Surrogate-model predictions

| formula | theory | remark | work of separation [J/m²] |
|---|---|---|---|
| osmium diphosphide (101) on top of zinc germanium arsenide (100) | ML-estimated r2SCAN+rVV10 | - | 1.7 |
| cobalt disilicide (110) on top of zirconium monosulfide (001) | ML-estimated r2SCAN+rVV10 | - | 1.7 |
| Fm-3m Co2FeGa(100) on Cmce Ga(111) | ML-estimated r2SCAN+rVV10 | - | 3.3 |
| tantalum phosphide (101) on top of titanium monoboride (101) | ML-estimated r2SCAN+rVV10 | - | 4.3 |
| scandium diboride (101̄1) on top of ScNi₂(100) | ML-estimated r2SCAN+rVV10 | - | 3.5 |
| TaIr₃(111) on top of BaPd(010) | ML-estimated r2SCAN+rVV10 | - | 2.1 |
| Fd-3m LuIr2(111) on P-3m1 MgAl2C2(0001) | ML-estimated r2SCAN+rVV10 | this method failed a lab check: work of separation | 2.7 |
| TmMg(100) on top of RbSmO₂(101̄4) | ML-estimated r2SCAN+rVV10 | this method failed a lab check: work of separation | 1.6 |